# Surrogate-model predictions

According to ML-r2SCAN on a learned potential's paths, N vacancy diffusion in CuVN2 in I-42d (path: the easiest) has a migration barrier of 1.22 eV.

According to ML-HSE06 on a learned potential's paths, interstitial Y (Y_{i}) diffusion in YMg3As3 in Immm (ion charge: 3, path: the easiest) has a migration barrier of 1.33 eV.

At the ML-r2SCAN on a learned potential's paths level, O vacancy diffusion in BaRa2La6O12 in P42/nmc (ion charge: -2, path: the easiest) shows a migration barrier of 0.55 eV.

At the ML-HSE06 on a learned potential's paths level, Ca vacancy diffusion in C2S in Pnma (ion charge: 2, path: the easiest) shows a migration barrier of 0.92 eV.